# Values estimated by a neural network for real and hypothetical materials (not calculations)

| formula | symmetry | functional | γ_surf [J/m²] |
|---|---|---|---|
| Hf3Cl(031) surface | Pnma | ML-DFT-r2SCAN | 1.3 |